ML-DFT-r2SCAN predicts that tetragonal PtTa₄ (space group I4/mmm) has a net magnetization of 0.000 μB per atom.

ML-r2SCAN+rVV10 gives Sr12La2Ta12O45 (space group Cc) a maximum phonon frequency of 893 cm^-1.

ML-r2SCAN+U predicts that orthorhombic Mo₂CrO₉ (space group Pcca) has a net magnetization of 0.000 μB per atom.

ML-DFT-r2SCAN predicts that tetragonal Au₂Mn₃Li (space group P4/nmm) has an E(lowest non-FM order) − E(FM) of -123 meV per magnetic atom.